# Learned estimates of DFT results for known or invented materials (not first-principles results)

With ML-r²SCAN+rVV10, we obtain for Y-Zr-Te-O glass (cation ratio Y:Zr:Te = 56:24:20) (remark: a learned potential made the glass) a mass density ρ_m of 5.35 g/cc. Calculations on a Nb0.7Zr0.3O2.01N0.22/4H-SiC stack with ML-r²SCAN with hybrid band edges (remark: a learned potential made the glass; this method failed a lab check) yield an E_c(insulator) - E_c(semiconductor) of -0.41 eV.